Surrogate-model predictions

## cubic La2O3(110) covered by ZrTe3(001)
surrogate r2SCAN+rVV10 results
remark: this method failed a lab check: work of separation
work of separation (WoS): 0.63 J m⁻²